Machine-learning estimates, not calculations

| Crystal | Symmetry | Case | Theory | Remark | Transition level (7+/5+) above E_v [eV] |
|---|---|---|---|---|---|
| monoclinic HfO2 | #14 | yttrium incorporated on the hafnium sublattice neighboring sulfur incorporated on the oxygen sublattice | ML-DFT-HSE06 | shallow levels aren't counted | 0.54 |